Rough figures, taken from calculations and perturbed at random.

The binding energy Eb for Ga_Si^{×} + V_Si^{×} ⇌ (Ga_Si–V_Si)^{×} (positive means attraction) obtained with approximate r2SCAN for substitutional gallium on the silicon site paired with the silicon vacancy in 4H-SiC (remark: Ga_Si–v_Si(0) can rearrange into a lower defect; Ga_Si–v_Si can rearrange into a lower defect; v_Si can rearrange into a lower defect) is about 0.05 eV.
Evaluating the ΔE_seg per defect for the second variant of the Σ19(116) boundary in molybdenum with the atom at the large-volume site removed from a 2-fold cell with approximate r2SCAN gives -0.68 eV.
Here the upper-bound estimate of the three-dimensional migration energy barrier for Fe migration by the interstitial mechanism in Al2O3 (C2/m, θ-phase, charge +1, unpaired electrons: 3) is given by approximate r2SCAN as about 2.88 eV.
Q: What is the approximate HSE06+SOC ΔEv (InAs0.4375P0.5625 relative to In0.75Al0.25P) for the InAs1−xPx (x = 0.5625)/InxAl1−xP (x = 0.75) heterojunction, strained to InP (001)? A: 0.4 eV.
For Mg on Hf's site next to Sc on Hf's site in HfO2 (Pca21) (remark: the host may rearrange around Mg_Hf(0)), the binding energy Eb for Mg_Hf^{×} + Sc_Hf′ ⇌ (Mg_Hf–Sc_Hf)′ (positive means attraction) at the approximate HSE06 level of theory is about 1.1 eV.
If approximate r2SCAN+rVV10 with HSE06 band edges is used for P-31m CaSb2O6(11-20) on R-3 CaSnF6(01-12), the resulting ΔEc (CaSb2O6 relative to CaSnF6) is -1.08 eV.
We consider substitutional tin on the gallium site paired with the gallium vacancy in monoclinic Ga2O3 (remark: Sn_Ga–v_Ga can rearrange into a lower defect), for which the approximate r2SCAN metastable charge-state transition level (0/+) referenced to the VBM is about -0.1 eV.
The ΦBn shift for the Sn dopant occupying Si site 1 in plane 1 of an amorphous Ti0.50Si0.50 contact to Si (3 Ti and 3 Si nearest neighbors, sample 7), according to approximate r2SCAN (VASP, relaxed), is 0.0 eV.
Note that the approximate r2SCAN ΔE_seg per defect for a (20-21) grain boundary in ruthenium doped substitutionally with carbon at the site of large local atomic volume is 1.2 eV.
The unrelaxed W_sep for BiGa on a-ZrO2 (remark: a learned potential made the glass), according to approximate r2SCAN, is 0.4 J m-2.
For the ΔE relative to the closest pair (lowest found, q = 0, d = 3.73 Å) for substitutional fluorine on the oxygen site paired with substitutional yttrium on the hafnium site in m-HfO2, the approximate r2SCAN value is about 0.28 eV.
Entry for Se migration by the vacancy mechanism in ZnS (F-43m, zinc-blende, on S's site, paired with a vacancy of S, charge +2): approximate HSE06 migration barrier for 3D diffusion = 2.02 eV.
What does approximate r2SCAN give for the charge-state transition level (0/+) referenced to the VBM of substitutional beryllium on the aluminum site paired with substitutional germanium on the aluminum site in wurtzite AlN (P6_3mc)? about -0.03 eV.
For Cd in place of Ga or In at the interface of In0.25Ga0.75N on GaN(0001) (2.85×10¹⁴ per cm²) (remark: a nearly equal site gives another shift), the E(solute at interface) − E(solute in bulk GaN) expected from approximate HSE06 is about -0.18 eV.
Here the ΔEv (Bi2Te2Se relative to ZrNI) for the ZrNI/Bi2Te2Se vdW heterojunction (remark: this method failed a lab check: barrier for holes) is given by approximate r2SCAN+rVV10 with HSE06 band edges as about -0.1 eV.
The predicted E(solute at interface) − E(solute in bulk GaN) for B substituting for Al or Ga at the AlN/GaN(0001) interface (2.85 x 10^14 cm^-2), using approximate r2SCAN, is 0.1 eV.
Entry for the HfSe2/HfSeS vdW heterojunction: approximate r2SCAN+rVV10 with HSE06 band edges ΔEc (HfSe2 relative to HfSeS) = about -0.06 eV.
